Calculated results with some random noise added

Q: What does approximate HSE06 give for the Mg_Zr-Y_Zr complex in baddeleyite (ZrO2) (remark: the host may rearrange around Mg_Zr–Y_Zr(+2); the host may rearrange around Mg_Zr–Y_Zr(+1))?
A: The depth of the +2/+1 level below the CBM is 5.04 eV.